# Output of a DFT surrogate

P-31c Ti3O(10-10) on P-4m2 AlInP2(100) [zincblende (110)]
functional: ML-r2SCAN+rVV10 with HSE06 band edges
remark: this method failed a lab check
Schottky barrier Φ_n: 1.0 eV

R-3m HgIn(10-14) on Pnnm CaCl2(010), fit 3
functional: ML-r2SCAN+rVV10 with HSE06 band edges
remark: this method failed a lab check
Schottky barrier Φ_n: 2.9 eV